ML estimates for known or invented materials (not first-principles results).

ML-r²SCAN run on RaTiTeO6 in P-31c finished: summed IR intensity ΣI_IR = 7397 km/mol
ML-r2SCAN+rVV10 and r2SCAN run on tetragonal NaLi12I7Br6 in P4/nmm finished: summed IR intensity ΣI_IR = 5768 km/mol
ML-r2SCAN+rVV10 and r2SCAN run on rhombohedral Ba2SnGe3Pb2Se8 in R3m finished: summed IR intensity ΣI_IR = 6536 km/mol
ML-r²SCAN run on rhombohedral nickel thiogallate in R3 finished: summed IR intensity ΣI_IR = 1803 km/mol
ML-r2SCAN and HSE06 run on triclinic CaTa3Ti2P6O18 in P1 finished: summed IR intensity ΣI_IR = 26814 km/mol
ML-r2SCAN+U and HSE06 run on triclinic LaMnTeS6 in P1 finished: summed IR intensity ΣI_IR = 2812 km/mol
ML-r²SCAN run on cubic CuOS in P213 finished: summed IR intensity ΣI_IR = 534 km/mol
ML-r²SCAN run on monoclinic lithium aluminium sulfate in C2/m finished: summed IR intensity ΣI_IR = 8856 km/mol
ML-r²SCAN run on tetragonal Sm2Hf2O7 in P42/mcm finished: summed IR intensity ΣI_IR = 10849 km/mol
ML-r2SCAN+U and HSE06 run on C15H16O2 in P21 finished: summed IR intensity ΣI_IR = 5252 km/mol
ML-r²SCAN run on HBF4 in Pnma finished: summed IR intensity ΣI_IR = 5055 km/mol
ML-r2SCAN+U and HSE06 run on Na2NiInF7 in Pnma finished: summed IR intensity ΣI_IR = 2025 km/mol
ML-r²SCAN run on orthorhombic zirconium tungstate in Pmn21 finished: summed IR intensity ΣI_IR = 14884 km/mol
ML-r2SCAN+U and HSE06 run on triclinic Co2V3W(PO4)6 in P1 finished: summed IR intensity ΣI_IR = 35825 km/mol
ML-r2SCAN+rVV10 and r2SCAN run on monoclinic KTc2O4F7 in P2/c finished: summed IR intensity ΣI_IR = 3407 km/mol
ML-r²SCAN run on orthorhombic W2MoTe6 in Cmcm finished: summed IR intensity ΣI_IR = 619 km/mol
ML-r2SCAN+U and HSE06 run on triclinic BaLa2Co3CO10 in P-1 finished: summed IR intensity ΣI_IR = 16236 km/mol
ML-r2SCAN+U and HSE06 run on triclinic Y4Mg7CoBi4O24 in P-1 finished: summed IR intensity ΣI_IR = 21457 km/mol
ML-r2SCAN+U and HSE06 run on monoclinic Co(BF4)F in C2/c finished: summed IR intensity ΣI_IR = 2571 km/mol
ML-r2SCAN+rVV10 and r2SCAN run on triclinic Ba6Sr2MnSbAs4P in P1 finished: summed IR intensity ΣI_IR = 3168 km/mol
ML-r²SCAN run on orthorhombic La2Y3In6Ga3O21 in Cmcm finished: summed IR intensity ΣI_IR = 23343 km/mol
ML-r²SCAN run on Ni2GaO2N in C2/c finished: summed IR intensity ΣI_IR = 3620 km/mol
ML-r2SCAN+rVV10 and r2SCAN run on rhombohedral BaSrSeTe in R3m finished: summed IR intensity ΣI_IR = 718 km/mol
ML-r²SCAN run on triclinic KYMo2O8 in P1 finished: summed IR intensity ΣI_IR = 9385 km/mol
ML-r²SCAN run on BaSn(VO4)2 in C2/m finished: summed IR intensity ΣI_IR = 9832 km/mol
ML-r²SCAN run on Ba2Sr2SnGe in Pnma finished: summed IR intensity ΣI_IR = 1523 km/mol
ML-r2SCAN+rVV10 and r2SCAN run on orthorhombic Ba2BiInO5 in Cmc21 finished: summed IR intensity ΣI_IR = 6703 km/mol
ML-r2SCAN+rVV10 and HSE06 run on orthorhombic CsP4H3O3F10 in Pca21 finished: summed IR intensity ΣI_IR = 6444 km/mol
ML-PBEsol+U run on monoclinic strontium chromate(VI) in P2/c finished: summed IR intensity ΣI_IR = 3377 km/mol
ML-r²SCAN run on rhombohedral CsLuO2 in R-3c finished: summed IR intensity ΣI_IR = 2680 km/mol
ML-r²SCAN run on monoclinic K4Tm4Ti5O18 in Cc finished: summed IR intensity ΣI_IR = 35923 km/mol
ML-r2SCAN+rVV10 and r2SCAN run on monoclinic Si12H24Cl2CaN6O7 in C2 finished: summed IR intensity ΣI_IR = 21219 km/mol